Surrogate-model predictions

- β-Ga2O3, Cr interstitial defect adjacent to Te at the O position: surrogate hybrid DFT (HSE06) binding energy (positive if they attract) (between neutral defects) 0.36 eV
- wurtzite BeO (P6_3mc), Co interstitial defect adjacent to Zr at the Be position: ML-predicted hybrid DFT (HSE06) binding energy (positive if they attract) (Zr_Be(0) + Co_i(-1) → Zr_Be–Co_i(-1)) 2.47 eV
- rutile TiO2 (P42/mnm), Ga on Ti's site next to P on O's site: surrogate hybrid DFT (HSE06) binding energy (positive if they attract) (between neutral defects) 2.45 eV
- alpha-SnO (P4/nmm), Y at the Sn position adjacent to Hf at the Sn position: ML-hybrid DFT (HSE06) binding energy (positive if they attract) (between neutral defects) 0.03 eV